Estimated by a model fitted to DFT

monoclinic HfO2, Be_Hf-Si_Hf complex / estimated HSE06 / binding energy, neutral complex from neutral partners 1.28 eV